Estimates for ideal, clean interfaces

Q: What does ML-r2SCAN+rVV10 give for cubic TiN(100) grown on half-Heusler TaRuSb(110) (remark: this method failed a lab check: work of separation)?
A: The interface separation energy is 1.84 J m⁻².

Task: estimate the ML-r2SCAN+rVV10 result for rhombohedral MgTiO₃(0001) grown on rhombohedral Fe₂O₃(0001).
Answer: interface separation energy 3.01 J m⁻²

Q: What does ML-r2SCAN+rVV10 give for cubic ErAuSn(110) grown on tetragonal CuInSe₂(110)?
A: The interface separation energy is 1.48 J m⁻².

Q: What does ML-r2SCAN+rVV10 give for α-MoGe₂(101) grown on monoclinic Ta₂O₅(110) (remark: this method failed a lab check: work of separation)?
A: The interface separation energy is 1.44 J m⁻².

Q: What does ML-r2SCAN+rVV10 give for Cr(110) on top of RuSi(110) (remark: this method has passed no lab check, and failed one on pairs that react)?
A: The work of interfacial separation per unit area is 4.48 J m⁻².

Task: estimate the ML-r2SCAN+rVV10 result for bcc Mo(100) grown on tetragonal BaTiO₃(100) (remark: this method failed a lab check: work of separation).
Answer: interface separation energy 2.69 J m⁻²

Task: estimate the ML-r2SCAN+rVV10 result for tetragonal V₈N(100) grown on cubic In₂O₃(110) (remark: this method failed a lab check: work of separation).
Answer: interface separation energy 3.99 J m⁻²

Q: What does ML-r2SCAN+rVV10 give for monoclinic TaSb₂(10-1) grown on fcc Cu(110)?
A: The interface separation energy is 1.9 J m⁻².

Task: estimate the ML-r2SCAN+rVV10 result for cubic Li₂S(110) grown on cubic MgTe₂(110).
Answer: interface separation energy 0.54 J m⁻²

Q: What does ML-r2SCAN+rVV10 give for hexagonal YB₂(11-20) grown on orthorhombic BaNb₂O₆(021) (remark: this method failed a lab check: work of separation)?
A: The interface separation energy is 1.72 J m⁻².

Q: What does ML-r2SCAN+rVV10 give for bcc V(100) grown on tetragonal BaNb₄O₆(001)?
A: The interface separation energy is 3.73 J m⁻².

Q: What does ML-r2SCAN+rVV10 give for cubic TaN(100) grown on cubic FeNi₃(100)?
A: The interface separation energy is 3.46 J m⁻².

Task: estimate the ML-r2SCAN+rVV10 result for Re(0001) on top of Nb₂O₅(110) (remark: this method failed a lab check: a work of adhesion's change between two substrates).
Answer: work of interfacial separation per unit area 1.71 J m⁻²

Task: estimate the ML-r2SCAN+rVV10 result for hexagonal TiB₂(0001) grown on hexagonal LiO(0001) (remark: this method failed a lab check: work of separation).
Answer: interface separation energy 10.42 J m⁻²

Q: What does ML-r2SCAN+rVV10 give for bcc Cr(110) grown on orthorhombic Cr₃C₂(001)?
A: The interface separation energy is 5.11 J m⁻².

Task: estimate the ML-r2SCAN+rVV10 result for hexagonal MoTe₂(0001) grown on spinel ZnAl₂S₄(111).
Answer: interface separation energy 0.62 J m⁻²